## ZrB2 contact on Si(110), with Ca segregated at the interface
ML-DFT (r2SCAN) results
areal energy density of the interface: 1.31 J/m2

## Sm contact on 6H-SiC(000-1)
ML-DFT (r2SCAN) results
areal energy density of the interface: 0.97 J/m2